Rough figures, taken from calculations and perturbed at random

θ-alumina [C2/m, #12], K_i diffusion, charge state +1 by approximate r²SCAN => ΔEm ([0 1 0] direction) 0.72 eV
3C-silicon carbide [F-43m, #216], Mn_i diffusion, charge state +2, unpaired electrons: 5 by approximate r²SCAN => 3D migration barrier 2.8 eV